Neural-network predictions:

Task: estimate the ML-r²SCAN result for a dilute Ta dopant in Au (gold).
Answer: solution energy relative to the elemental solute 0.41 eV

Task: estimate the ML-r²SCAN+rVV10 result for Sr3BP3 (Cmce).
Answer: hole eff. mass 0.94 m_e

Q: What does ML-RPBE give for the (114) surface plane of VAl₃ (vanadium trialuminide) (I4/mmm, No. 139)?
A: The OH adsorption energy (RPBE) is -0.87 eV.

Task: estimate the ML-r²SCAN+rVV10 result for 1L-SnSe₂ supported on WSi₂(110).
Answer: energy per unit area to separate the interface into unrelaxed slabs 2.58 J m-2

Q: What does ML-r²SCAN+rVV10 give for MnAs(101̄0) (P6₃/mmc) on a CuAu(001) (P4/mmm) substrate (remark: this method failed a lab check)?
A: The work of interfacial separation is 2.27 J m-2.

Q: What does ML-r²SCAN with HSE06 band edges give for the Pd_F defect in Cs₃TlF₆ (I4/mmm, No. 139) (remark: further charges may be stable)?
A: The trap level Et − Ev (1+/0) is 2.76 eV.

Q: What does ML-r²SCAN+rVV10 give for SnO₂-Ga₂O₃-In₂O₃-ZnO glass (25.2 mol% Ga₂O₃, 14.7 mol% In₂O₃ and 9.8 mol% ZnO, balance SnO₂) (remark: a learned potential made the glass)?
A: The mass density (ρ) is 6.21 g/cm^3.

Task: estimate the ML-r²SCAN result for BaMgZnAl₂ (Imm2, No. 44).
Answer: plasma energy 4.49 eV

Q: What does ML-r²SCAN with HSE06 band edges give for the Mg_In defect in In₂O₃ (indium(III) oxide) (R3̄c, No. 167) (remark: further charges may be stable)?
A: The acceptor ionization energy (0/1-) is 0.98 eV.

Q: What does an ML model of a learned potential give for amorphous Ge53Ta25Y13Sc9 oxide?
A: The mass density (ρ) is 4.79 g/cm^3.

Task: estimate the ML-r²SCAN result for Si(111) with an AuCu overlayer, with Pt segregation.
Answer: interfacial energy per unit area (γ_int) 0.09 J m-2

Q: What does ML-r²SCAN, quasi-harmonic to first order give for Ni₄PdO₅ (P4₂/m, No. 84)?
A: The r²SCAN orientation-averaged coefficient of linear thermal expansion at room temperature is 7.0 ppm/°C.

Q: What does ML-r²SCAN+rVV10 give for SrBi₂O₄(100) (C2/m) on an YVO₄(100) (I4₁/amd) substrate (remark: this method failed a lab check)?
A: The work of interfacial separation is 0.46 J m-2.

Q: What does ML-r²SCAN+rVV10 give for CaZrTe₃ (Pnma, No. 62)?
A: The formation energy per atom is -1.33 eV atom⁻¹.

Q: What does ML-r²SCAN give for amorphous In58Mg29Ti8Sn5 oxide (remark: a learned potential made the glass)?
A: The zero-frequency dielectric constant is 15.5.

Q: What does ML-r²SCAN+U give for CuKCd₄Co₂O₁₂ (C2/m, No. 12)?
A: The bulk elastic modulus is 91 GPa.

Task: estimate the ML-r²SCAN result for Pd4Ga (Cmmm).
Answer: G-modulus 48.3 GPa

Task: estimate the ML-r²SCAN, quasi-harmonic to first order result for Sr5ZrTi7Sn3O24 (P-1).
Answer: r²SCAN orientation-averaged coefficient of linear thermal expansion at room temperature 7.9 ppm/°C

Q: What does ML-r²SCAN give for one yttrium and one antimony atom with their lattice sites swapped in YSb(P₂O₇)₂ (Pna2₁, No. 33) (charge: 0)?
A: The E_f (close antisite pair) is 2.48 eV.

Task: estimate the ML-r²SCAN result for SrZn₁₂ (Fm3̄c, No. 226).
Answer: predicted band gap Eg 0.00 eV

Q: What does ML-r²SCAN+U and HSE06 give for MgMnPb2O6 (Ima2)?
A: The ε∞ is 6.09.

Q: What does ML-r²SCAN+rVV10 give for SrCaGe(100) (Pnma) on a Hf₂Si(211) (I4/mcm) substrate (remark: this method failed a lab check)?
A: The work of interfacial separation is 1.59 J m-2.

Task: estimate the ML-r²SCAN+rVV10 result for TiC(100) (Fm3̄m) on a Cu(110) (Fm3̄m) substrate, fit 3 (remark: this method failed a lab check).
Answer: work of interfacial separation 2.46 J m-2

Q: What does ML-r²SCAN+D3 give for Te₆₃Sb₁₆Se₁₁Al₁₀ glass (remark: a learned potential made the glass)?
A: The formation energy per atom is -0.10 eV atom⁻¹.

Task: estimate the ML model of a dielectric-dependent hybrid with spin–orbit coupling result for the Y₀.₅Bi₀.₅Ga₀.₂₅Lu₀.₇₅O₃/AgTa₀.₂₅Nb₀.₇₅O₃ interface, strained to PrScO₃ (001) (remark: this method failed a lab check).
Answer: VBO (first layer relative to the second layer) 0.25 eV

Task: estimate the ML-r²SCAN result for (W,Ti)Ox-inserted amorphous SiO₂/HfO₂ (inserted cations: 75% W, 25% Ti) (remark: a learned potential made the glass; this method failed a lab check; the HfO2 is largely crystalline).
Answer: ΔVth -0.191 V

Task: estimate the ML-r²SCAN result for the (210) surface plane of LiFe₂Ga (Fm3̄m, No. 225).
Answer: workfunction 3.63 eV

Task: estimate the ML-r²SCAN+rVV10 with HSE06 band edges result for Fm-3m ThN(100) on P63mc CdS(10-10) (remark: this method failed a lab check).
Answer: electron barrier height -0.02 eV

Task: estimate the ML-r²SCAN result for B₂O₃-Al₂O₃-SiO₂ glass (18.2 mol% SiO₂ and 10.9 mol% Al₂O₃, balance B₂O₃) (remark: a learned potential made the glass).
Answer: zero-frequency dielectric constant 3.77

Q: What does ML-r²SCAN give for the (110) surface plane of TaRuRhTi (F4̄3m, No. 216)?
A: The workfunction is 4.45 eV.

Task: estimate the ML-r²SCAN result for HgSbBO₅ (C2/c, No. 15).
Answer: conduction-band effective mass 0.36 m_e

Task: estimate the ML-r²SCAN with HSE06 band edges result for the Sb_Sn defect in kiddcreekite (Cu₆SnWS₈) (remark: further charges may be stable).
Answer: acceptor ionization energy (0/1-) 1.41 eV